Estimates from a network trained on simulations for real and hypothetical materials (not calculations).

ML-r2SCAN+rVV10 with HSE06 band edges run on tetragonal PrOI(001)/trigonal Te(10-10) (remark: 4f levels left out) finished: valence band lineup (PrOI measured from Te) = -2.21 eV
ML-r2SCAN+rVV10 with HSE06 band edges run on monoclinic LaTaO4(100)/wurtz-stannite AgCd2GaS4(100) finished: valence band lineup (LaTaO4 measured from AgCd2GaS4) = -1.75 eV
ML-r2SCAN+rVV10 with HSE06 band edges run on monoclinic Ba2Bi2O5(100)/B3 BeTe(110) finished: valence band lineup (Ba2Bi2O5 measured from BeTe) = -1.59 eV
ML-r2SCAN+rVV10 with HSE06 band edges run on P-43m Cu3TaTe4(110) on R-3m Sb2Te3(0001) finished: valence band lineup (Cu3TaTe4 measured from Sb2Te3) = 0.16 eV
ML-r2SCAN+rVV10 with HSE06 band edges run on cubic CsF(100)/cubic MnS(100) finished: valence band lineup (CsF measured from MnS) = -4.63 eV
ML-r2SCAN+rVV10 with HSE06 band edges run on I4/mcm Ba3SiO5(112) on F-43m GaSb(110) finished: valence band lineup (Ba3SiO5 measured from GaSb) = -0.84 eV
ML-r2SCAN+rVV10 with HSE06 band edges run on orthorhombic Zn2SnO4(100) [spinel (110)]/cubic Si(100) finished: valence band lineup (Zn2SnO4 measured from Si) = -2.31 eV
ML-r2SCAN+rVV10 with HSE06 band edges run on orthorhombic SrHfO3(001)/hexagonal WS2(0001) finished: valence band lineup (SrHfO3 measured from WS2) = -1.72 eV
ML-r2SCAN+rVV10 with HSE06 band edges run on cubic GaN(110)/hexagonal CdS(10-10) finished: valence band lineup (GaN measured from CdS) = -0.22 eV
ML-r2SCAN+rVV10 with HSE06 band edges run on tetragonal Ga2AsP(001) [zincblende (100)]/cubic Rb2TeCl6(100), coincidence cell 2 finished: valence band lineup (Ga2AsP measured from Rb2TeCl6) = 2.31 eV
ML-r2SCAN+rVV10 with HSE06 band edges run on tetragonal CuAlS2(110)/tetragonal ZnSiAs2(110) finished: valence band lineup (CuAlS2 measured from ZnSiAs2) = -0.99 eV
ML-r2SCAN+rVV10 with HSE06 band edges run on cubic ZnSe(110)/chalcopyrite CuBS2(103) finished: valence band lineup (ZnSe measured from CuBS2) = -0.17 eV
ML-r2SCAN+rVV10 with HSE06 band edges run on trigonal SiO2(01-11)/orthorhombic Sr3P4(110) finished: valence band lineup (SiO2 measured from Sr3P4) = -4.59 eV
ML-r2SCAN+rVV10 with HSE06 band edges run on rhombohedral LaCuO2(01-12)/cubic InP(110) finished: valence band lineup (LaCuO2 measured from InP) = -0.96 eV
ML-r2SCAN+rVV10 with HSE06 band edges run on I-42d AgAlTe2(110) on F-43m InP(100) finished: valence band lineup (AgAlTe2 measured from InP) = 0.23 eV
ML-r2SCAN+rVV10 with HSE06 band edges run on cubic NaBr(100)/orthorhombic RuAs2(101) finished: valence band lineup (NaBr measured from RuAs2) = -2.68 eV